| crystal | symmetry | theory | colour CIELAB (L*) |
|---|---|---|---|
| Ag7Ru5Zr6 | P6_3/mcm | ML-r2SCAN meta-GGA | 80.3 |